- (001)-oriented C8H9NOS surface (P-1), from the bulk band edges: ML-HSE06 hybrid DFT ionization potential 5.70 eV
- (10-11)-oriented CdKPrS4Zn surface (P3m1), from the bulk band edges: ML-HSE06 hybrid DFT (remark: 4f levels left out) ionization potential 5.59 eV
- BiRuF7 (bismuth ruthenium fluoride) (P1), (100) face, from the bulk band edges: ML-HSE06 hybrid DFT ionization potential 9.04 eV
- MnTiO4 (manganese titanium oxide) (Pmn21), (010) face, from the bulk band edges: ML-HSE06 hybrid DFT ionization potential 8.73 eV
- Na2CuO2 (sodium copper oxide) (Immm), (101) face, from the bulk band edges: ML-HSE06 hybrid DFT ionization potential 3.77 eV
- (001)-oriented BBiSe4Sn surface (P21), from the bulk band edges: ML-r2SCAN+rVV10 ionization potential 5.21 eV
- MgSn2O5 (P-1), (010) surface, from the bulk band edges: ML-r2SCAN meta-GGA ionization potential 7.20 eV
- Cs2PbNb6Cl18 (R-3), (11-20) surface, from the bulk band edges: ML-r2SCAN meta-GGA ionization potential 5.00 eV
- Li2HgCl4·H2O (Pbam), (081) surface, from the bulk band edges: ML-r2SCAN meta-GGA ionization potential 7.30 eV
- (100)-oriented CaKO4P surface (Pnma), from the bulk band edges: ML-HSE06 hybrid DFT ionization potential 5.56 eV
- (100)-oriented GeLi2O4Sr surface (I-42m), from the bulk band edges: ML-r2SCAN meta-GGA ionization potential 7.75 eV
- (20-1)-oriented O5SiVY surface (P21), from the bulk band edges: ML-r2SCAN meta-GGA ionization potential 4.93 eV